Estimates for ideal, clean interfaces

ML-predicted r2SCAN+rVV10 run on Fm-3m Rh2P(110) on Fm-3m Rh(110) finished: work of separation (WoS) = 4.19 J/m^2
ML-predicted r2SCAN+rVV10 run on cubic ZrB12(111) grown on hexagonal Ti2GaC(0001) finished: work of separation (WoS) = 8.3 J/m^2
ML-predicted r2SCAN+rVV10 run on cubic Pt(111) grown on trigonal Rb2PtC2(10-10) (remark: this method failed a lab check: work of separation) finished: work of separation (WoS) = 0.83 J/m^2
ML-predicted r2SCAN+rVV10 run on film of Sr(111) on VSi-terminated V3Si(001) (remark: this method has passed no lab check, and failed one on pairs that react) finished: interfacial cleavage energy = 1.92 J/m^2
ML-predicted r2SCAN+rVV10 run on cubic LiGa(111) grown on GaSe(0001) [P-6m2] (remark: this method failed a lab check: work of separation) finished: work of separation (WoS) = 0.38 J/m^2
ML-predicted r2SCAN+rVV10 run on P63/mcm Ti5Si3(10-10) on Fm-3m Ag(100) finished: work of separation (WoS) = 2.85 J/m^2
ML-predicted r2SCAN+rVV10 run on P6222 TaGe2(0001) on Pm-3m SrTl(111) finished: work of separation (WoS) = 1.77 J/m^2
ML-predicted r2SCAN+rVV10 run on tetragonal TaNi2(112) grown on cubic YIr2(111) finished: work of separation (WoS) = 4.7 J/m^2
ML-predicted r2SCAN+rVV10 run on C2/m Ni3Sn4(001) on F-43m CuI(100) (remark: this method failed a lab check: work of separation) finished: work of separation (WoS) = 0.77 J/m^2
ML-predicted r2SCAN+rVV10 run on cubic HoMg(110) grown on hexagonal Ti3AlC2(0001) finished: work of separation (WoS) = 2.88 J/m^2
ML-predicted r2SCAN+rVV10 run on cubic NbRh3(100) grown on cubic LiCl(100) (remark: this method failed a lab check: work of separation) finished: work of separation (WoS) = 0.74 J/m^2
ML-predicted r2SCAN+rVV10 run on P-42m AgIn5Se8(001) on Fd-3m Ge(110) finished: work of separation (WoS) = 0.56 J/m^2
ML-predicted r2SCAN+rVV10 run on orthorhombic BaPd(010) grown on trigonal PtSe2(0001) finished: work of separation (WoS) = 1.04 J/m^2
ML-predicted r2SCAN+rVV10 run on rhombohedral InBO3(10-11) grown on rhombohedral RhF3(01-12) finished: work of separation (WoS) = 1.15 J/m^2
ML-predicted r2SCAN+rVV10 run on tetragonal NbAs(001) grown on orthorhombic Y3TaO7(010) (remark: this method failed a lab check: work of separation) finished: work of separation (WoS) = 1.6 J/m^2
ML-predicted r2SCAN+rVV10 run on Fm-3m NdTe(100) on P63/mmc Ti(10-10) finished: work of separation (WoS) = 2.23 J/m^2